Q: What does ML-r2SCAN with HSE06 band edges give for a film of Hf2Ga3 on BP(110) (remark: this method failed a lab check)?
A: The Schottky barrier Φn is 1.30 eV.

Task: estimate the ML-r²SCAN result for Bi1 Cs4 Dy2 Pr1 S7 Se1 [R3m].
Answer: ion-clamped dielectric constant (r²SCAN) 5.27

Task: estimate the ML-r²SCAN result for Ge2 Pd1 Sc2 [C2/m].
Answer: free-carrier plasma frequency 2.65 eV

Q: What does ML-r²SCAN give for amorphous lanthanum silicon aluminum oxide (Al/(La+Si+Al) = 0.23, Si/(La+Si+Al) = 0.22) (remark: a learned potential made the glass)?
A: The predicted E_gap (incl. tail states) is 4.30 eV.